| Compound | Symmetry | Theory | Remark | Result |
|---|---|---|---|---|
| amorphous Zr65N35 oxide | - | ML-r2SCAN+rVV10 | a learned potential made the glass | mean coordination of the cations 5.76 |
| NiAlP | F-43m | ML-r2SCAN | - | resistivity times mean free path 27.4 ×10⁻¹⁶ Ω m² |
| Al4Cr2Mo7O32 | Pbam | ML-r2SCAN | - | elastic constant (C12) 20 GPa |
| V2AlC on GaN(000-1) | - | ML-r2SCAN with HSE06 band edges | this method failed a lab check | hole barrier 2.80 eV |
| Y8PdAs3Se3 | R-3m | ML-r2SCAN | - | resistivity times mean free path 31.1 ×10⁻¹⁶ Ω m² |
| film of monoclinic Bi2O3(010) on cubic CdS(110) | - | ML-r2SCAN+rVV10 with HSE06 band edges | - | conduction offset (film less substrate) 0.91 eV |
| WPd2Cu | P4/mmm | ML-r2SCAN | - | permittivity at 633 nm (ε2) 24.2 |
| MnRu2Zn2 | C2/m | ML-r2SCAN | - | plasmonic quality −ε1/ε2 at 633 nm 0.05 |